Machine-learning estimates, not calculations

1. film of orthorhombic Ru4Si3 (001) on cubic ZrN (100): estimated r2SCAN+rVV10 work of separation 2.93 J/m^2
2. film of monoclinic NbAs2 (20-1) on hexagonal Hf (0001): estimated r2SCAN+rVV10 work of separation 4.15 J/m^2
3. film of tetragonal CdZnTe2 (112) [zincblende (110)] on cubic BP (100): estimated r2SCAN+rVV10 work of separation 1.27 J/m^2
4. film of fcc Ni (111) on SiC (110) [F-43m]: estimated r2SCAN+rVV10 (remark: this method failed a lab check: work of separation) work of separation 3.83 J/m^2
5. film of tetragonal Nb3B2 (110) on C15 YNi2 (111): estimated r2SCAN+rVV10 work of separation 3.81 J/m^2
6. film of fcc Ag (100) on cubic RbCl (100): estimated r2SCAN+rVV10 (remark: this method failed a lab check: work of separation) work of separation 0.35 J/m^2
7. film of orthorhombic Ir2Si (001) on kesterite Cu2ZnSnS4 (001): estimated r2SCAN+rVV10 (remark: this method failed a lab check: work of separation) work of separation 1.94 J/m^2
8. Pb (001)–BaO (001) (rock salt structure) interface: estimated r2SCAN+rVV10 (remark: this method failed a lab check: a work of adhesion's change between two substrates) work of separation 0.55 J/m^2
9. film of cubic Cu3VS4 (100) on tetragonal K2HgO2 (001): estimated r2SCAN+rVV10 work of separation 0.83 J/m^2
10. film of orthorhombic ScGe (111) on zircon-type HfSiO4 (101): estimated r2SCAN+rVV10 (remark: this method failed a lab check: work of separation) work of separation 1.73 J/m^2
11. I41/amd NbBO4(110) on P42/mnm GeO2(100): estimated r2SCAN+rVV10 work of separation 2.23 J/m^2
12. P-6m2 WC(10-10) on P63/mmc Be(0001): estimated r2SCAN+rVV10 work of separation 4 J/m^2